* Ra3Zr2Si9Te10 (space group P1), Al on Si's site: ML-HSE06 (remark: further charges may be stable) acceptor ionization energy (1-/0) 0.3 eV
* non-crystalline La₂O₃–Ta₂O₅ (57 mol% La₂O₃, 43 mol% Ta₂O₅): ML-r2SCAN+rVV10 (remark: a learned potential made the glass) material density 7.1 g/cc
* monolayer BiOCl on Pb(100): ML-r2SCAN+rVV10 unrelaxed work of separation W_sep 0.3 J m-2
* Al2CdO4 (space group Fmmm): ML-r2SCAN+rVV10 G 65 GPa